Crystal  Symmetry  Method  Product of resistivity and electron mean free path along the most favourable axis [×10⁻¹⁶ Ω m²]
ScIrPtIn  #47  ML-r²SCAN  7.0
Co$_2$Si$_2$Sn  #164  ML-r²SCAN  12.3
PdPt$_3$Cu$_2$  #164  ML-r²SCAN  5.42
Ti3WAl2  P-3m1  ML-r²SCAN  36.7
SrCaRu$_4$As$_4$  #65  ML-r²SCAN  18.5
BaMgTi$_2$In$_4$  #38  ML-r²SCAN  29.6
W2Pd5Ir2  P-1  ML-r²SCAN  10.6
ScAg$_2$Pd$_7$Au$_{10}$S$_8$  #5  ML-r²SCAN  29.3
CaRhPt  #74  ML-r²SCAN  11.9
Mo2ZrSc3  Amm2  ML-r²SCAN  14.2
CaTi2Fe3Si11  P4/nmm  ML-r²SCAN  34.8
Ba$_8$Ni$_2$In$_3$  #65  ML-r²SCAN  29.8
Ca$_3$Mg$_3$Ga$_8$  #71  ML-r²SCAN  17.9
Li$_3$Fe$_3$CoB$_{24}$  #8  ML-r²SCAN  82
BaLaNb$_4$Te$_9$Se  #146  ML-r2SCAN+rVV10  51.6
Ti$_{28}$Nb$_4$Cu$_7$Ag$_{40}$Rh  #127  ML-r²SCAN  15.3